Task: estimate the ML-DD-RSH-CAM result for substitutional Fe on the Er site in MgEr<sub>2</sub>S<sub>4</sub> (P-1) (remark: further charges may be stable; 4f levels left out).
Answer: transition level ε(0/+1) measured from the VBM 0.07 eV

Task: estimate the ML-r2SCAN+rVV10 result for amorphous Si<sub>0.45</sub>Sr<sub>0.36</sub>Zr<sub>0.19</sub>O<sub>0.854</sub>N<sub>0.524</sub> (remark: a learned potential made the glass).
Answer: ρ 3.99 g/cm³

Task: estimate the ML-DD-RSH-CAM result for a vacancy on the F sublattice in strontium hexafluorozirconate (Cmme) (remark: further charges may be stable).
Answer: transition level ε(0/+1) measured from the VBM 8.97 eV

Q: What does ML-r2SCAN+rVV10 give for amorphous Al<sub>0.63</sub>B<sub>0.37</sub>O<sub>1.036</sub>N<sub>0.309</sub> (remark: a learned potential made the glass)?
A: The modulus of elasticity is 138 GPa.

Q: What does ML-r²SCAN give for MnSc<sub>2</sub>BaS<sub>5</sub>(112) surface (I4/mcm) (from the bulk band edges)?
A: The ionisation energy is 5.48 eV.

Task: estimate the ML-r2SCAN+U result for Y<sub>3</sub>SiO<sub>6</sub> (P3<sub>1</sub>21) (remark: without LO-TO splitting).
Answer: highest phonon wavenumber at q = 0 (without LO–TO splitting) 890 cm⁻¹

Task: estimate the ML-r2SCAN+rVV10 result for Pa<sub>2</sub>GdO<sub>6</sub>(0001) surface (P-3m1).
Answer: work function 2.80 eV

Q: What does ML-r2SCAN+rVV10 give for amorphous Sb<sub>22</sub>Sn<sub>14</sub>Se<sub>64</sub> (remark: a learned potential made the glass)?
A: The formation energy E<sub>f</sub> is -0.21 eV per atom.

Q: What does ML-r2SCAN+U give for CaCo2O2(PO4)2 (Fddd)?
A: The E<sub>f</sub> is -2.00 eV per atom.

Task: estimate the ML-GGA-PBEsol result for Co<sub>2</sub>NiV(110) surface (Pm).
Answer: work function 4.62 eV

Task: estimate the ML-r²SCAN result for VNi<sub>3</sub>O<sub>5</sub> (P-1) (remark: without LO-TO splitting).
Answer: highest phonon wavenumber at q = 0 (without LO–TO splitting) 673 cm⁻¹

Q: What does ML-r2SCAN+rVV10 give for monolayer ZrS2 on Rh(111)?
A: The rigid work of separation is 1.92 J m-2.